ML estimates for possibly hypothetical materials (not calculations)

According to ML-r2SCAN, Os5Au4In [P-31m] has a resistivity–mean free path product along the worst axis of 27.3 ×10⁻¹⁶ Ω m².
According to ML-r2SCAN, Zn2Ga6Au5C3 [Pmma] has a resistivity–mean free path product along the worst axis of 55 ×10⁻¹⁶ Ω m².
At the ML-r2SCAN level, YCuZn [Pnma] shows a resistivity–mean free path product along the worst axis of 21.1 ×10⁻¹⁶ Ω m².
According to ML-r2SCAN, Pd2SmPt4Sn3 [P-4m2] has a resistivity–mean free path product along the worst axis of 24.9 ×10⁻¹⁶ Ω m².